ML-DFT-r2SCAN predicts that In2PuF6 [P2/m] has a magnetic energy difference ΔE = E_other − EFM (lowest-energy other order) of -2 meV per magnetic atom.

ML-DFT-r2SCAN gives Sn16CuZr12Ti3O48 [P1] a magnetic energy difference ΔE = E_other − EFM (lowest-energy other order) of -1 meV per magnetic atom.

ML-DFT-HSE06 predicts that VBiTePbO8 [P21/c] has a magnetic energy difference ΔE = E_other − EFM (lowest-energy other order) of -1 meV per magnetic atom.

ML-DFT-r2SCAN predicts that Co20WTa2B6 [Fm-3m, #225] has a magnetic energy difference ΔE = E_other − EFM (lowest-energy other order) of 21 meV per magnetic atom.